Estimated by a model fitted to DFT

molybdenite (MoS2) (space group P63/mmc, hexagonal), Mn_i-Mn_i pair by ML-estimated hybrid DFT (HSE06) → pair binding energy (Mn_i× + Mn_i× ⇌ (Mn_i–Mn_i)×, energy cost of separating the pair) 0.94 eV
4H-SiC (space group P63mc), P on C's site next to a vacancy of Si by ML-estimated hybrid DFT (HSE06) → pair binding energy (P_C• + V_Si× ⇌ (P_C–V_Si)•, energy cost of separating the pair) 1.6 eV
rhombohedral LaAlO3 (space group R-3c), Fe on Al's site next to Ga on O's site by ML-hybrid DFT (HSE06) → pair binding energy (neutral pair from neutral constituents, energy cost of separating the pair) 1.09 eV
CuAu-I ordered In0.5Ga0.5As, P_Ga-Hf_Ga pair, an ordered alloy by estimated hybrid DFT (HSE06) → pair binding energy (E_F at the VBM, energy cost of separating the pair) -0.47 eV
c-In2O3, Sr_In-Re_In pair by ML-predicted hybrid DFT (HSE06) → pair binding energy (E_F at the CBM, energy cost of separating the pair) 0.65 eV
diamond cubic Si (space group Fd-3m), Ag on Si's site next to Mg on Si's site by ML-predicted hybrid DFT (HSE06) → pair binding energy (Ag_Si× + Mg_Si× ⇌ (Ag_Si–Mg_Si)×, energy cost of separating the pair) 2.11 eV
alpha-quartz SiO2, Cr_i-F_O pair by surrogate hybrid DFT (HSE06) → pair binding energy (F_O• + Cr_i•• ⇌ (F_O–Cr_i)•••, energy cost of separating the pair) -1.79 eV
w-AlN, N_i-Ga_N pair by ML-predicted hybrid DFT (HSE06) → pair binding energy (neutral pair from neutral constituents, energy cost of separating the pair) 2.37 eV
monoclinic HfO2 (space group P21/c, monoclinic), F_O-Be_Hf pair by ML-hybrid DFT (HSE06) → pair binding energy (Be_Hf′′ + F_O• ⇌ (Be_Hf–F_O)′, energy cost of separating the pair) 1.17 eV
zircon-type ZrSiO4, C_Si-B_Si pair by surrogate hybrid DFT (HSE06) → pair binding energy (B_Si′ + C_Si× ⇌ (B_Si–C_Si)′, energy cost of separating the pair) 0.09 eV
rutile GeO2, Sr_Ge-As_Ge pair by ML-hybrid DFT (HSE06) → pair binding energy (As_Ge• + Sr_Ge′′ ⇌ (As_Ge–Sr_Ge)′, energy cost of separating the pair) 1.1 eV
monoclinic ZrO2 (space group P21/c, monoclinic), W_Zr-Mo_Zr pair by surrogate hybrid DFT (HSE06) → pair binding energy (Mo_Zr× + W_Zr× ⇌ (Mo_Zr–W_Zr)×, energy cost of separating the pair) 0.13 eV
cuprite (Cu2O), Si_Cu-Al_Cu pair by estimated hybrid DFT (HSE06) → pair binding energy (neutral pair from neutral constituents, energy cost of separating the pair) -0.25 eV
beta-Ga2O3 (space group C2/m, monoclinic), P_Ga-Mo_Ga pair by ML-predicted hybrid DFT (HSE06) → pair binding energy (E_F at the CBM, energy cost of separating the pair) 0.24 eV
sinoite (Si2N2O), V_N-N_O pair by surrogate hybrid DFT (HSE06) → pair binding energy (N_O′ + V_N• ⇌ (N_O–V_N)×, energy cost of separating the pair) 1.34 eV
sphalerite (ZnS), Sr_Zn-N_S pair by ML-hybrid DFT (HSE06) → pair binding energy (N_S× + Sr_Zn× ⇌ (N_S–Sr_Zn)×, energy cost of separating the pair) 0.63 eV
rutile SnO2, F_i-Li_Sn pair by ML-predicted hybrid DFT (HSE06) → pair binding energy (Li_Sn• + F_i• ⇌ (Li_Sn–F_i)••, energy cost of separating the pair) 1.59 eV
alpha-Al2O3 (space group R-3c), Sc on Al's site next to a vacancy of O by ML-estimated hybrid DFT (HSE06) → pair binding energy (E_F at midgap, energy cost of separating the pair) 0.56 eV
InGaZnO4 (space group P2/m), Ti on Ga's site next to Y on Zn's site, an ordered alloy by surrogate hybrid DFT (HSE06) → pair binding energy (E_F at the CBM, energy cost of separating the pair) -0.18 eV
zinc blende Si0.5Ge0.5, Be_i-Bi_Ge pair, an ordered alloy by estimated hybrid DFT (HSE06) → pair binding energy (Bi_Ge• + Be_i× ⇌ (Bi_Ge–Be_i)•, energy cost of separating the pair) 0.31 eV
zinc blende GaAs (space group F-43m, cubic), C_i-N_As pair by estimated hybrid DFT (HSE06) → pair binding energy (E_F at the CBM, energy cost of separating the pair) 1.14 eV
hexagonal La2O3, Sr_La-C_O pair by estimated hybrid DFT (HSE06) → pair binding energy (C_O′′ + Sr_La′ ⇌ (C_O–Sr_La)′′′, energy cost of separating the pair) -0.49 eV
wurtzite GaN, Zr_Ga-Zn_Ga pair by ML-estimated hybrid DFT (HSE06) → pair binding energy (neutral pair from neutral constituents, energy cost of separating the pair) 3.43 eV
cubic InP (space group F-43m, cubic), Te_P-O_P pair by ML-predicted hybrid DFT (HSE06) → pair binding energy (O_P• + Te_P• ⇌ (O_P–Te_P)••, energy cost of separating the pair) -0.1 eV